Estimates for ideal, clean interfaces

When a film of Ta2C(01-11) [P-3m1] on CdSnAs2(110) [I-42d] is calculated with estimated r2SCAN+rVV10 (remark: this method failed a lab check: work of separation), the work of interfacial separation is 1.96 J m-2. When V(110) on a BaF2(111) substrate is calculated with estimated r2SCAN+rVV10 (remark: this method failed a lab check: a work of adhesion's change between two substrates), the work of separation (WoS) is 0.84 J m-2. We ran estimated r2SCAN+rVV10 on I4/mcm V5Si3(101) on P4/mmm FePt(101) and found that its work of interfacial separation is 4.33 J m-2. When P63/mmc WSe2(0001) on P63/mmc WS2(0001) is calculated with estimated r2SCAN+rVV10, the work of interfacial separation is 0.39 J m-2. When a film of Nb3Te(100) [Pm-3n] on NiSb(10-10) [P63/mmc] is calculated with estimated r2SCAN+rVV10, the work of interfacial separation is 2.61 J m-2. When Pm-3m SrMg(100) on P63/mmc WS2(0001) is calculated with estimated r2SCAN+rVV10 (remark: this method failed a lab check: work of separation), the work of interfacial separation is 1.07 J m-2. We ran estimated r2SCAN+rVV10 on a film of SrRuO3(010) [Pnma] on NdAlO3(01-12) [R-3c] (remark: this method failed a lab check: work of separation) and found that its work of interfacial separation is 2.67 J m-2. When Fm-3m YSb(100) on R32 Ni3S2(10-11) is calculated with estimated r2SCAN+rVV10, the work of interfacial separation is 1.15 J m-2. We ran estimated r2SCAN+rVV10 on a film of NaCl(100) [Fm-3m] on Ta2O5(110) [C2/c] and found that its work of interfacial separation is 0.56 J m-2. We ran estimated r2SCAN+rVV10 on a film of Li(110) [Im-3m] on YGe(111) [Cmcm] and found that its work of interfacial separation is 1.35 J m-2. We ran estimated r2SCAN+rVV10 on a film of MoN(11-20) [P63mc] on B13C2(0001) [R-3m] and found that its work of interfacial separation is 4.37 J m-2. When I4/mmm In(001) on I-42m Ag2ZnSnS4(001) is calculated with estimated r2SCAN+rVV10 (remark: this method failed a lab check: work of separation), the work of interfacial separation is 0.97 J m-2. When a film of MoP(10-11) [P-6m2] on Ag2BaS2(10-11) [P-3m1] is calculated with estimated r2SCAN+rVV10 (remark: this method failed a lab check: work of separation), the work of interfacial separation is 1.49 J m-2. We ran estimated r2SCAN+rVV10 on a film of V2O5(001) [P21/m] on CaAgAs(0001) [P-62m] and found that its work of interfacial separation is 1.56 J m-2. We ran estimated r2SCAN+rVV10 on a film of La2O3(0001) [P-3m1] on Ho2O2Se(0001) [P-3m1] and found that its work of interfacial separation is 1.99 J m-2. When a film of Co(111) [Fm-3m] on Hg3S2Cl2(100) [I213] is calculated with estimated r2SCAN+rVV10 (remark: this method failed a lab check: work of separation), the work of interfacial separation is 2.24 J m-2.